# Values estimated by a neural network for materials that may not exist

Task: estimate the ML-r²SCAN+rVV10 with HSE06 band edges result for molybdenum diselenide monolayer/thallium(0001) (remark: this method failed a lab check).
Answer: n-type SBH 0.36 eV

Task: estimate the ML-r²SCAN result for Rb2ScH2P2O6Br (space group P-3m1) (remark: without LO-TO splitting).
Answer: highest phonon wavenumber at q = 0 (without LO–TO splitting) 2515 cm⁻¹

Task: estimate the ML-r²SCAN result for amorphous Si39Mg37Sr24 oxynitride with 10% N (remark: a learned potential made the glass).
Answer: formation energy E_f -2.84 eV per atom

Task: estimate the ML model of a dielectric-dependent hybrid + spin-orbit coupling result for the SrSn0.25Zr0.75O3/Y0.5La0.5LuO3 heterojunction, (001) orientation, at the in-plane lattice constant of LaScO3 (remark: this method failed a lab check).
Answer: electron barrier from SrZr0.75Sn0.25O3 into La0.5Y0.5LuO3 1.27 eV

Q: What does ML-r²SCAN+rVV10 give for bilayer WCu2Se4 (remark: this method failed a lab check)?
A: The work of separation W_sep is 0.311 J/m2.

Task: estimate the ML-r²SCAN and r²SCAN+rVV10 result for Sr6TeO2S3 (space group C2/m).
Answer: static k value 12.1

Task: estimate the ML-r²SCAN result for CaZn3O4(100) (space group P-43m).
Answer: specific surface energy 1.11 J/m2

Task: estimate the ML-r²SCAN result for Bi2GeO5 (space group Cmc2_1).
Answer: direction-averaged coefficient of linear thermal expansion (CLTE) at 300 K 9.5 10⁻⁶/K

Q: What does ML-r²SCAN+rVV10 give for argon(111) grown on SiC2N4(111) (remark: this method failed a lab check)?
A: The W_sep is 0.14 J/m2.

Q: What does ML-r²SCAN give for Mo2Bi2Ga4CaO14 (space group P-1)?
A: The modulus of rigidity is 64 GPa.

Q: What does ML-r²SCAN+U give for TiFe2Sr3O9 (space group Pma2) (remark: without LO-TO splitting)?
A: The highest phonon wavenumber at q = 0 (without LO–TO splitting) is 729 cm⁻¹.

Q: What does ML-r²SCAN give for HgZn15Ag8B8Te32(110) (space group I-4)?
A: The specific surface energy is 0.28 J/m2.

Q: What does ML-HSE06 + spin-orbit coupling give for GaSb/Zn0.1875Cd0.8125Se0.375Te0.625 on In0.9375Ga0.0625As(110) (remark: this method failed a lab check)?
A: The electron barrier from GaSb into Zn0.1875Cd0.8125Se0.375Te0.625 is -0.28 eV.

Task: estimate the ML-r²SCAN result for TmRb3P2O8 (space group P-3m1) (remark: 4f levels left out).
Answer: predicted band gap 5.72 eV

Q: What does ML-HSE06 give for a Cl-for-S substitution (ClS) in P2TeS6 (space group R3) (remark: further charges may be stable)?
A: The (0/+1) thermodynamic transition level above the valence band edge is 1.14 eV.

Q: What does ML-r²SCAN+rVV10 give for ZnLi4N2(011) (space group Immm)?
A: The ionization potential (IP) is 2.86 eV.

Q: What does an ML model of a learned potential give for amorphous titanium silicon aluminum scandium oxide (Ti0.42Si0.38Al0.11Sc0.09O1.9)?
A: The mass density is 3.11 g cm⁻³.

Task: estimate the ML-r²SCAN result for a neutral O vacancy in ZnC2O4 (space group P21/c) (O-rich).
Answer: defect formation energy 4.21 eV

Q: What does ML-r²SCAN give for Fe-P-Ni glass (19 at.% P and 5 at.% Ni, balance Fe) (remark: a learned potential made the glass; the modulus is about 15% above a fully relaxed glass's)?
A: The elastic modulus is 146 GPa.

Q: What does an ML model of the study of adsorption in HSE06 (starting from r²SCAN's structures) give for the (01-1) surface of Na6Be8As3Pt9Au6 (space group P1)?
A: The HSE06 adsorption energy of H is -0.53 eV.

Q: What does ML-r²SCAN+U and HSE06 give for KZn(HCO2)3 (space group P6322)?
A: The electronic contribution to the dielectric constant is 2.32.

Q: What does ML-r²SCAN+rVV10 give for Mg2La7N8 (space group P-3m1)?
A: The predicted band gap is 0.00 eV.

Task: estimate the ML-r²SCAN+rVV10 result for Zr6Cu3Si5W (space group P2_1/c).
Answer: formation enthalpy -0.75 eV per atom

Q: What does ML-r²SCAN give for FeCu2S3 (space group Pnma)?
A: The electrical resistivity at 300 K is 87 uOhm cm.

Q: What does ML-r²SCAN+rVV10 give for tungsten diselenide monolayer/platinum(110)?
A: The unrelaxed work of adhesion is 1.38 J/m2.

Q: What does ML-r²SCAN+rVV10 with HSE06 band edges give for Rh(111) on LaPO4(010) (monazite structure)?
A: The n-type SBH is 3.99 eV.

Task: estimate the ML-r²SCAN+rVV10 result for Tl(0001) on TaN-ended Ta2N(11−21) (ε-Fe2N structure) (remark: this method failed a lab check).
Answer: W_sep 1.75 J/m2

Q: What does ML-r²SCAN+rVV10 with HSE06 band edges give for an indium(101) contact to calcium metaantimonate (11-20) (remark: this method failed a lab check)?
A: The n-type SBH is 1.04 eV.

Task: estimate the ML-r²SCAN result for Gd2Te3O12 (space group P1) (T/K = 300).
Answer: lattice thermal conductivity κ_pure of isotopically pure material 3.4 W/m·K

Task: estimate the ML-r²SCAN result for SrZrTb2O6 (space group R-3).
Answer: direction-averaged phonon thermal conductivity of the isotopically pure crystal at 300 K from the Boltzmann transport equation with r2SCAN 4.8 W/m·K

Task: estimate the ML-HSE06 result for TcRb2I5Br (space group I4mm).
Answer: predicted band gap 1.76 eV

Q: What does ML-r²SCAN+rVV10 give for Pd5Mg4Sb4(001) (space group P-1)?
A: The work function Φ is 4.37 eV.